Machine-learning estimates, not calculations

B4 zinc oxide, complex formed by Si on the Zn site and K at an interstitial site (Si_Zn–K_i) by ML-estimated HSE → binding energy (positive if they attract) (Si_Zn(+2) + K_i(+1) → Si_Zn–K_i(+3)) -1.01 eV
4H-silicon carbide, complex formed by Al on the C site and Li at an interstitial site (Al_C–Li_i) by ML-estimated HSE → binding energy (positive if they attract) (between neutral defects) 2.87 eV
diamond cubic silicon, complex formed by Cl at an interstitial site and Cr at an interstitial site (Cl_i–Cr_i) by surrogate HSE → binding energy (positive if they attract) (Cl_i(0) + Cr_i(+1) → Cl_i–Cr_i(+1)) 0.93 eV
α-Al2O3 (R-3c), Te on O's site next to interstitial Co by ML-HSE → binding energy (positive if they attract) (Fermi level at mid-gap) 0.45 eV
B1 magnesium oxide, complex formed by Be on the Mg site and Ni at an interstitial site (Be_Mg–Ni_i) by ML-estimated HSE → binding energy (positive if they attract) (Be_Mg(0) + Ni_i(+1) → Be_Mg–Ni_i(+1)) 1 eV
zinc-blende gallium arsenide, complex formed by a vacancy on the As sublattice and Li at an interstitial site (V_As–Li_i) by ML-predicted HSE → binding energy (positive if they attract) (v_As(-1) + Li_i(+1) + 2 e⁻ → v_As–Li_i(-2)) 0.98 eV
α-quartz GeO2 (P3121), interstitial Cl next to interstitial vanadium (V, which isn't a vacancy) by estimated HSE → binding energy (positive if they attract) (Cl_i(-1) + vanadium_i(0) → Cl_i–vanadium_i(-1)) 0.93 eV
monoclinic HfO2 (P21/c), C on O's site next to interstitial K by surrogate HSE → binding energy (positive if they attract) (C_O(-1) + K_i(+1) → C_O–K_i(0)) 0.61 eV
ordered Hf0.5Zr0.5O2 (Pc, #7), complex formed by As on the Hf site and a vacancy on the Hf sublattice (As_Hf–V_Hf), ordered alloy by ML-estimated HSE → binding energy (positive if they attract) (As_Hf(+1) + v_Hf(-1) → As_Hf–v_Hf(0)) 0.76 eV
CaF2 (Fm-3m), N on F's site next to Na on Ca's site by surrogate HSE → binding energy (positive if they attract) (Fermi level at mid-gap) -0.48 eV
bixbyite indium oxide (Ia-3, #206), complex formed by K on the In site and Si on the In site (K_In–Si_In) by estimated HSE → binding energy (positive if they attract) (between neutral defects) 3.01 eV
rutile tin dioxide (P4_2/mnm, #136), complex formed by Na on the Sn site and Li at an interstitial site (Na_Sn–Li_i) by estimated HSE → binding energy (positive if they attract) (Na_Sn(0) + Li_i(+1) → Na_Sn–Li_i(+1)) 0.71 eV
β-Si3N4 (P63/m), I on N's site next to Te on N's site by ML-predicted HSE → binding energy (positive if they attract) (I_N(+2) + Te_N(+1) → I_N–Te_N(+3)) -0.8 eV
wurtzite AlN (P63mc), Nb on Al's site next to interstitial O by ML-HSE → binding energy (positive if they attract) (Nb_Al(0) + O_i(-2) → Nb_Al–O_i(-2)) 0.95 eV
cubic scandium oxide (Ia-3, #206), complex formed by Re on the Sc site and a Sc-on-O antisite (Re_Sc–Sc_O) by surrogate HSE → binding energy (positive if they attract) (Re_Sc(-2) + Sc_O(-1) → Re_Sc–Sc_O(-3)) 2.44 eV
rhombohedral lanthanum aluminate, complex formed by C on the Al site and S on the O site (C_Al–S_O) by ML-estimated HSE → binding energy (positive if they attract) (between neutral defects) 1.59 eV